Rough figures, taken from calculations and perturbed at random

[approximate HSE06] diamond, N_C-O_C complex: binding energy for E_F pinned at mid-gap = 3.68 eV
[approximate HSE06] HfO2 [Pca21], complex of carbon substituting for oxygen and magnesium at a hafnium site (remark: the host may rearrange around Mg_Hf(0)): binding energy (positive if they attract) (between neutral defects) = 4.87 eV